Compound & Space group & Functional & Vibrational free energy (50 K) [meV/atom] \\
\hline
InO(OH) & P21/m & ML-r²SCAN & 126 \\